Estimates for ideal, clean interfaces

| formula | theory | remark | work of separation [J/m²] |
|---|---|---|---|
| Pm-3m ScPt3(100) on Pm-3n Mo3Si(100) | ML-r²SCAN+rVV10 | - | 4.36 |
| hexagonal Nb$_{3}$S$_{4}$(11-20) covered by rhombohedral As(0001) | ML-r²SCAN+rVV10 | - | 0.46 |
| cubic AlP(110) covered by trigonal CaCd$_{2}$As$_{2}$(0001) | ML-r²SCAN+rVV10 | - | 0.77 |
| Co(0001) coating on Si-terminated V$_{3}$Si(111) | ML-r²SCAN+rVV10 | this method has passed no lab check, and failed one on pairs that react | 4.29 |
| trigonal CaMg$_{2}$As$_{2}$(10-11) covered by rhombohedral MoS$_{2}$(0001) | ML-r²SCAN+rVV10 | - | 0.38 |
| Pm-3m TiRu(110) on Ibam Ba2ZnBi2(011) | ML-r²SCAN+rVV10 | this method failed a lab check: work of separation | 1.97 |
| cubic TiPtSn(100) covered by cubic PbSe(100) | ML-r²SCAN+rVV10 | - | 1.52 |
| Fm-3m Rh2P(100) on P63/mmc CuS(0001) | ML-r²SCAN+rVV10 | - | 2.61 |
| Im-3m Nb(100) on Fd-3m Ca2Ta2O7(100) | ML-r²SCAN+rVV10 | this method failed a lab check: work of separation | 1.63 |
| cubic HfC(100) covered by tetragonal Ta$_{2}$Ni(110) | ML-r²SCAN+rVV10 | - | 3.62 |
| monoclinic Nb$_{2}$O$_{5}$(100) covered by tetragonal Nb$_{5}$Si$_{3}$(101) | ML-r²SCAN+rVV10 | this method failed a lab check: work of separation | 2.45 |
| Pm-3m SrMg(110) on P-6m2 TaN(11-20) | ML-r²SCAN+rVV10 | - | 2.31 |
| Fm-3m SrCl2(111) on F-43m TmNiSb(110) | ML-r²SCAN+rVV10 | - | 0.65 |
| rock-salt TbN(100) covered by cubic CsHgF$_{3}$(100) | ML-r²SCAN+rVV10 | - | 2.46 |
| tetragonal V$_{5}$Si$_{3}$(100) covered by fcc Pt(110) | ML-r²SCAN+rVV10 | - | 5.88 |
| I4/mcm Zr2Ni(211) on P63/mmc Nb2AlC(0001) | ML-r²SCAN+rVV10 | - | 4.29 |
| Im-3m Ta(110) on P21/c Ca3WO6(010) | ML-r²SCAN+rVV10 | this method failed a lab check: work of separation | 2.38 |
| cubic RuS$_{2}$(100) covered by cubic ScAl$_{3}$(100) | ML-r²SCAN+rVV10 | this method failed a lab check: work of separation | 2.28 |
| orthorhombic V$_{2}$B$_{3}$(111) covered by fcc Al(110) | ML-r²SCAN+rVV10 | - | 2.62 |
| P63/mmc Pt2Si3(0001) on Cmce CoGe2(111) | ML-r²SCAN+rVV10 | - | 2.04 |
| orthorhombic BaAg$_{2}$(011) covered by tetragonal Ta$_{2}$Si(211) | ML-r²SCAN+rVV10 | - | 1.74 |
| monoclinic Pd$_{5}$B$_{2}$(100) covered by orthorhombic Pd$_{3}$S(001) | ML-r²SCAN+rVV10 | - | 2.9 |
| β-Mn-type Mo$_{3}$Al$_{2}$C(110) covered by C15 ScNi$_{2}$(110) | ML-r²SCAN+rVV10 | - | 4.67 |
| β-KBiS$_{2}$(10-14) covered by cubic Nb$_{3}$Ge(110) | ML-r²SCAN+rVV10 | this method failed a lab check: work of separation | 2.6 |
| tetragonal Ta$_{2}$B(001) covered by cubic PdCu$_{3}$(100) | ML-r²SCAN+rVV10 | - | 4.68 |
| tetragonal PtS(112) covered by tetragonal CdAs$_{2}$(100) | ML-r²SCAN+rVV10 | - | 1.68 |
| Fm-3m PtIn2(111) on Fm-3m Co2MnGe(110) | ML-r²SCAN+rVV10 | - | 2.2 |
| tetragonal TiAl(001) covered by L12 ThRh$_{3}$(100) | ML-r²SCAN+rVV10 | - | 7.12 |
| cubic HfB$_{12}$(100) covered by hexagonal Tb(0001) | ML-r²SCAN+rVV10 | - | 4.39 |
| hexagonal FeSn(20-21) covered by hexagonal NiSb(10-10) | ML-r²SCAN+rVV10 | - | 1.59 |
| tetragonal Hf$_{5}$Te$_{4}$(110) covered by cubic Fe(110) | ML-r²SCAN+rVV10 | - | 2.18 |
| orthorhombic InI(010) covered by cubic Ir(110) | ML-r²SCAN+rVV10 | this method failed a lab check: work of separation | 1.76 |